Predictions of a model fitted to DFT (not simulated directly):

- Os4Tc4CN (R-3m): ML-r²SCAN phonon-limited resistivity at 300 K 13.1 μΩ cm
- Ti10Fe2P3Ru2N3 (Pm): ML-r²SCAN phonon-limited resistivity at 300 K 100 μΩ cm
- titanium gallium boride Ti2GaB2 (P-6m2): ML-r²SCAN phonon-limited resistivity at 300 K 15.4 μΩ cm
- cobalt magnesium oxide Co3MgO (Pm-3m): ML-PBEsol phonon-limited resistivity at 300 K 26.7 μΩ cm
- manganese gallium phosphide MnGa3P8 (Cmme): ML-r²SCAN phonon-limited resistivity at 300 K 62 μΩ cm
- Ti4OC3 (Pm-3m): ML-r²SCAN phonon-limited resistivity at 300 K 21.7 μΩ cm
- scandium indium fluoride Sc7InF16 (P4/mmm): ML-r²SCAN phonon-limited resistivity at 300 K 68 μΩ cm
- Mg2Ag5Zn5 intermetallic (C2/m): ML-r²SCAN phonon-limited resistivity at 300 K 6.2 μΩ cm
- SnNbSe2 (P63/mmc): ML-r²SCAN phonon-limited resistivity at 300 K 46.4 μΩ cm
- LaYIn2Ga4 intermetallic (I23): ML-PBEsol phonon-limited resistivity at 300 K 34.2 μΩ cm
- bismuth potassium boride Bi2KB4 (R-3m): ML-PBEsol + spin-orbit coupling phonon-limited resistivity at 300 K 17.4 μΩ cm
- CaErGaPt3 (R-3m): ML-PBEsol + spin-orbit coupling phonon-limited resistivity at 300 K 23.5 μΩ cm